ML-r2SCAN+rVV10 with HSE06 band edges predicts that the silver cobalt oxide (10-10) (P63/mmc)/NaTmS2(10-14) (R-3m) heterojunction (remark: 4f levels left out) has a valence-band edge of AgCoO2 above that of NaTmS2 of -0.5 eV.

ML-r2SCAN+rVV10 predicts that glassy Si0.67Zr0.33O1.53N0.31 (remark: a learned potential made the glass) has a formation energy of -2.8 eV per atom.

ML-r2SCAN with HSE06 band edges gives an oxygen self-interstitial in NiFeInO4 [Pc, No. 7] (in the growth that favours it most) (remark: further charges may be stable) a formation energy with the Fermi level at midgap of 2.8 eV.

ML-r2SCAN with HSE06 band edges gives AlGaAs2(110) contacted by Mo3Ge (remark: this method failed a lab check) a Schottky barrier Φn of 0.8 eV.

ML-HSE06 hybrid DFT gives WSeO [Pnnm, No. 58] a predicted energy gap of 1.5 eV.

ML-r2SCAN meta-GGA predicts that aluminum nitride (000-1) contacted by calcium has an interfacial energy of 1.1 J/m^2.

ML-r2SCAN+U gives Mg4NiO4(OH)2 [C2/m, No. 12] a B0 of 120 GPa.

ML-r2SCAN meta-GGA gives Sc4Zn3Hg9P12 [P21] an electron band mass of 0.4 m_e.

ML-RPBE predicts that the (131) surface of ZnCo2 [Cmcm] has an O adsorption energy (RPBE) of -0.1 eV.

ML-r2SCAN meta-GGA predicts that a film of largely disordered Al3Hf on a-HfO2 (remark: a learned potential made the glass; this method failed a lab check) has an effective work function of the metal on the dielectric of 3.6 eV.

ML-r2SCAN+rVV10 gives cadmium(0001)/Ca-terminated calcium stannate (010) (remark: this method failed a lab check) a work of separation (WoS) of 0.7 J/m^2.

ML-r2SCAN+rVV10 gives In and Te on each other's sites in KInTe2 [P-4m2, No. 115] (charge: 0) a formation energy of a pair of neighbouring anti-site defects of 3.0 eV.

ML-r2SCAN+U+rVV10 gives TlMgUBr6 [P-31c, No. 163] a predicted energy gap of 2.4 eV.

ML-r2SCAN meta-GGA predicts that RhAuBe2 (210) [Fm-3m, No. 225] has a work function φ of 4.7 eV.

ML-r2SCAN with HSE06 band edges gives c-BN(001) contacted by Nb5Te4 (remark: this method failed a lab check) a Schottky barrier Φn of 3.2 eV.

ML-PBEsol+U gives Ni3ZrO5 [Pca21] a static dielectric constant ε0 of 17.